1. Nd$_2$O$_3$(0001) (P$\bar{3}$m1) on top of Bi$_2$Te$_3$(0001) (R$\bar{3}$m): ML-r²SCAN+rVV10 (remark: this method failed a lab check) work of separation 0.32 J/m²